Compound	Space group	System	Functional	Remark	Result
Cd₃Cs₄F₁₀	Cmce, #64	-	ML-r²SCAN+U	-	electron effective mass 0.52 m_e
La2TeS2	C2/m	-	ML-r²SCAN+rVV10	-	mean lattice thermal conductivity with one isotope of each element at 300 K by the Boltzmann equation in r2SCAN 2.76 W/(m K)
In0.5625Ga0.4375As0.375P0.625/Zn0.3125Cd0.6875S0.4375Se0.5625 on In0.625Ga0.375As(110)	-	-	ML-HSE06 + spin-orbit coupling	this method failed a lab check	hole barrier from the first layer into the second 0.85 eV
GeMnNi₂O₆	P1, #1	-	ML-r²SCAN+U	-	formation energy -1.59 eV/atom
a-Si₀.₅₄Ge₀.₂₉W₀.₁₇O₂.₁₇	-	-	ML-r²SCAN	a learned potential made the glass	static dielectric constant 5.06
Ga₄O₇Sn	Pmn2₁, #31	substitutional Mn impurity at the Ga site (MnGa)	ML-r²SCAN with HSE06 band edges	further charges may be stable	transition level above valence band (+1/0) 1.16 eV
a-Ga₀.₁₂Ge₀.₃₉Se₀.₁₄S₀.₃₅	-	-	an ML model of a learned potential	-	density 3.98 g/cm³
LiO₈Sb₃	P2₁/c, #14	-	ML-GW (G0W0@r²SCAN)	-	estimated band gap 3.63 eV